{"compound": "amorphous Ti68Hf23Ga9 oxide", "method": "ML-r2SCAN meta-GGA", "remark": "a learned potential made the glass", "static dielectric constant": 25.2}
{"compound": "amorphous Al₀.₅₈Na₀.₄₂OxNy (N/(N+O) = 0.35)", "method": "ML-r2SCAN meta-GGA", "remark": "a learned potential made the glass", "static dielectric constant": 8.7}
{"compound": "amorphous Mg41Pt39Bi14Ta6 oxide", "method": "ML-r2SCAN meta-GGA", "remark": "a learned potential made the glass", "static dielectric constant": 15.2}
{"compound": "a-B32.5In16O9.3N42.3", "method": "ML-r2SCAN meta-GGA", "remark": "a learned potential made the glass", "static dielectric constant": 11.5}
{"compound": "amorphous molybdenum-germanium-nitrogen-hydrogen (13 at.% Mo, 30 at.% Ge, 45 at.% N and 12 at.% H, mass density 2.283 g cm⁻³)", "method": "ML-r2SCAN meta-GGA", "remark": "a learned potential made the glass", "static dielectric constant": 10.4}
{"compound": "a-Si-Na-B-O (cation ratio Si:Na:B = 57:27:16)", "method": "ML-r2SCAN meta-GGA", "remark": "a learned potential made the glass", "static dielectric constant": 5.00}
{"compound": "amorphous Hf93B4Ti3 oxynitride with 45% N", "method": "ML-r2SCAN meta-GGA", "remark": "a learned potential made the glass", "static dielectric constant": 24.3}
{"compound": "a-Al-Zr-Si-O (cation ratio Al:Zr:Si = 70:18:12)", "method": "ML-r2SCAN meta-GGA", "remark": "a learned potential made the glass", "static dielectric constant": 10.2}
{"compound": "a-In-Sn-Zr-O (cation ratio In:Sn:Zr = 60:28:12)", "method": "ML-r2SCAN meta-GGA", "remark": "a learned potential made the glass", "static dielectric constant": 16.7}
{"compound": "amorphous gallium-germanium-arsenic-selenium (21 at.% Ga, 30 at.% Ge, 24 at.% As and 25 at.% Se)", "method": "ML-r2SCAN meta-GGA", "remark": "a learned potential made the glass", "static dielectric constant": 18.2}
{"compound": "amorphous Al59B22Si15Fe4 oxide", "method": "ML-r2SCAN meta-GGA", "remark": "a learned potential made the glass", "static dielectric constant": 6.61}
{"compound": "a-(P0.94Nb0.06)2O5", "method": "ML-r2SCAN meta-GGA", "remark": "a learned potential made the glass", "static dielectric constant": 6.24}
{"compound": "amorphous B28Si27Al26Ge19 oxide", "method": "ML-r2SCAN meta-GGA", "remark": "a learned potential made the glass", "static dielectric constant": 4.92}
{"compound": "a-P-Ga-Zn-O (cation ratio P:Ga:Zn = 63:30:7)", "method": "ML-r2SCAN meta-GGA", "remark": "a learned potential made the glass", "static dielectric constant": 5.73}
{"compound": "a-Ge-Si-In-Ga-O (cation ratio Ge:Si:In:Ga = 47:39:7:7)", "method": "ML-r2SCAN meta-GGA", "remark": "a learned potential made the glass", "static dielectric constant": 5.58}
{"compound": "a-Hf-Ta-B-O (cation ratio Hf:Ta:B = 53:29:18)", "method": "ML-r2SCAN meta-GGA", "remark": "a learned potential made the glass", "static dielectric constant": 15.9}